Predictions of a model fitted to DFT for known or invented materials.

## KNbO3/KTa0.5Sb0.5O3 on SrTiO3(001)
an ML model of a dielectric-dependent hybrid with spin–orbit coupling results
remark: this method failed a lab check
conduction band offset ΔE_c (positive if lower in KNbO3): 1.97 eV

## Ba6Al2O9 (I4/m)
ML-PBEsol+U results
ε(0): 24.0

## CaYCuS3(010) surface (Cmcm, no. 63)
ML-r2SCAN results
surface energy per unit area: 0.63 J/m^2

## LaScO3/Ba0.5Ca0.5Zr0.75Ge0.25O3 on Ba0.5Sr0.5Zr0.75Hf0.25O3(001)
an ML model of a dielectric-dependent hybrid with spin–orbit coupling results
remark: this method failed a lab check
conduction band offset ΔE_c (positive if lower in LaScO3): -0.85 eV

## Bi3SbS6(10-1) surface (P21/m, no. 11), from the bulk band edges
ML-HSE06 results
IP: 5.77 eV

## Nd3CoGaS7 (P63, no. 173)
ML-HSE06 results
remark: 4f levels left out
estimated bandgap energy: 2.31 eV

## CuAu (101)/ZrO2 (001) (baddeleyite structure)
ML-r2SCAN+rVV10 with HSE06 band edges results
Φ_Bn: 1.46 eV

## cubic C (110)/orthorhombic CaZrO3 (010) interface
ML-r2SCAN+rVV10 with HSE06 band edges results
valence band offset ΔE_v (positive if lower in CaZrO3): 1.72 eV

## AgZnBiTe3 (P-6m2, no. 187)
ML-r2SCAN and r2SCAN+rVV10 results
high-frequency dielectric constant: 16.4

## Mg2VO4Br (Pbcm)
ML-HSE06 results
high-frequency dielectric constant: 3.31

## MgPt2Ga3 (Cmmm, no. 65)
ML-r2SCAN results
formation energy from the elements: -0.59 eV/atom

## In (I4/mmm), dilute Ir solute
ML-r2SCAN results
solution energy referenced to the solute's elemental chemical potential: 0.75 eV